Surrogate-model predictions

According to surrogate r2SCAN, interstitial P diffusion in polar orthorhombic HfO2 (Pca21) (3+ charge state) has a migration barrier of 1.44 eV.